Machine-learning estimates, not calculations

β-Ga2O3 (C2/m), Sb_Ga substitutional defect and the Ga_i defect side by side
functional: ML-estimated HSE06
binding energy (positive if they attract) (between neutral defects): 0.63 eV

hafnon, HfSiO4, P at a Si site paired with Sn at a Si site
functional: ML-HSE06
remark: shallow levels aren't counted
transition level for -3/-5 relative to the VBM: 7.05 eV

wurtzite ZnO, substitutional Mn on the Zn site directly beside the Si-on-Zn substitution
functional: ML-HSE06
binding energy with pair and constituents neutral: 0.14 eV

beta-Si3N4, complex of substitutional sulfur on the nitrogen sublattice and zirconium on the silicon site
functional: ML-HSE06
complex binding energy for total charge -1: 1.45 eV

TiC, Ni_C-V_C pair, rock-salt
functional: ML-predicted r2SCAN
migration enthalpy: 4.51 eV

α-Al2O3 (R-3c), nearest-neighbor pair of interstitial potassium and a Na_Al substitution
functional: ML-estimated HSE06
energy gain upon Na_Al(0) + K_i(+1) → Na_Al–K_i(+1): 0.79 eV

diamond cubic Si, Au on Si's site next to Pd on Si's site
functional: estimated HSE06
binding energy of the neutral pair: 1.51 eV

baddeleyite (ZrO2), C on O's site next to S on O's site
functional: ML-HSE06
binding energy for E_F pinned at the conduction band's bottom: 0.11 eV

HfZrO4 (Pc), 1NN complex of Y substituting for Zr with Ti on the Zr sublattice, an ordered alloy
functional: ML-predicted HSE06
charge-conserving binding energy for Ti_Zr(-1) + Y_Zr(-1) → Ti_Zr–Y_Zr(-2): -0.11 eV

CaF2, Hf(i) in the +4 charge state, fluorite-type
functional: ML-HSE06
kinetic barrier to long-range diffusion: 2.83 eV

rutile GeO2, Na on Ge's site next to Si on Ge's site
functional: ML-HSE06
remark: shallow levels aren't counted
(+1/0) level measured from the valence band maximum: 0.52 eV

SiGe, ordered as zinc blende (the real alloy is random), single F interstitial as a nearest neighbour of In on the Si sublattice
functional: estimated HSE06
binding energy (positive if they attract) (Fermi level at the conduction band's bottom): -0.22 eV

zinc-blende InP, Te_P substitution next to an extra, interstitial P atom
functional: ML-HSE06
neutral-state association energy: 0.56 eV

monoclinic HfO2, 1NN complex of one La atom in place of a host Hf atom with a single Ba atom replacing Hf
functional: estimated HSE06
remark: shallow levels aren't counted
(+1/0) level measured from the valence band maximum: 0.48 eV

Ni, Be(Ni) diffusing via V(Ni), fcc
functional: estimated r2SCAN
hopping barrier for long-range diffusion: 1.07 eV

AlAs (F-43m), Zn on interstitial sites with charge 0, zinc-blende
functional: ML-r2SCAN
energy barrier for diffusion (excluding formation): 0.89 eV

bixbyite In2O3 (Ia-3), nearest-neighbor pair of a Cr_i interstitial and Y substituting for In
functional: ML-predicted HSE06
remark: shallow levels aren't counted
+3/+2 level, VBM-referenced: 1.36 eV

rhombohedral LaAlO3, Lu on Al's site next to Re on Al's site
functional: surrogate HSE06
binding energy associated with Lu_Al(0) + Re_Al(+2) → Lu_Al–Re_Al(+2): 0.14 eV

Si2N2O (Cmc21), C substituting N and migrating via a N vacancy carrying total charge -2, orthorhombic
functional: estimated r2SCAN
rate-limiting migration barrier: 4.54 eV

hexagonal La2O3, O-site I with an adjacent O vacancy, q = +3
functional: estimated r2SCAN
long-range migration barrier: 2.03 eV

alpha-quartz SiO2, complex of carbon at a silicon site and an extra, interstitial chromium atom
functional: surrogate HSE06
remark: shallow levels aren't counted
ε(-1/-2) above the valence band maximum: 7.29 eV

wurtzite GaN, 1NN complex of Ga at an interstitial site with substitutional Ge on the Ga site
functional: surrogate HSE06
binding energy for Ge_Ga(+1) + Ga_i(+3) → Ge_Ga–Ga_i(+4): -1.53 eV

bulk 2H-WSe2, O_Se-O_Se complex
functional: estimated HSE06
fixed-charge binding energy for O_Se(0) + O_Se(0) → O_Se–O_Se(0): 0.16 eV

4H-SiC, Bi on C's site next to C on Si's site
functional: ML-HSE06
remark: shallow levels aren't counted
ε(+1/0) referenced to the valence band edge: 2.35 eV